Crystal & Symmetry & Method & Result \\
\hline
U$_2$AcK$_3$O$_9$ & P-3m1, #164 & ML-DFT-r2SCAN & hole mass (along c) 1.80 m_e \\
Li$_7$NaH$_4$Cl$_4$O$_4$ & Pnma, #62 & ML-DFT-r2SCAN & electron polaron mass 1.12 m_e \\
SrAu & Cmcm & ML-DFT-r2SCAN & absorption of a small sphere in water (700 to 1350 nm) 8.05 μm²/μm³ \\
FeLuNaO$_3$ & Cmcm, #63 & ML-r2SCAN+U shifted to the HSE06 gap & onset of direct absorption at 1 per μm 2.99 eV \\
PdCoY$_3$ & P-1, #2 & ML-DFT-r2SCAN & lowest plasma frequency 1.54 eV \\
IrLiS$_2$ & P2/m, #10 & ML-DFT-r2SCAN & distance to the next conduction band 0.60 eV \\
ZnPdCoMg & F-43m, #216 & ML-DFT-r2SCAN & universal anisotropy index 2.15 \\
Zn$_5$NbZr$_6$ & Immm, #71 & ML-DFT-r2SCAN & mean interband ε2 from 800 to 2500 nm 34.7 \\